Machine-learning estimates for real and hypothetical materials (not simulated directly).

| crystal | space group | theory | remark | estimated band gap E_g [eV] |
|---|---|---|---|---|
| ReVCr | Imma | ML-DFT (r2SCAN) | - | 0.00 |
| PmCdOS | P4/nmm | ML-DFT (r2SCAN) | 4f levels left out | 0.00 |
| Sc6GeTe5 | P-3m1 | ML-rev-vdW-DF2 | - | 0.00 |
| SnPd12Mg3 | P4/mmm | ML-DFT (r2SCAN) | - | 0.00 |
| W2TiZrN5 | R3m | ML-DFT (r2SCAN) | - | 0.00 |
| HgMg2O3 | R-3m | ML-r2SCAN+rVV10 | - | 2.06 |
| TbTm3Ga4O12 | P212121 | ML-DFT (r2SCAN) | 4f levels left out | 4.67 |
| C2H6Cl3O4PS | Cc | ML-r2SCAN+rVV10 | - | 5.08 |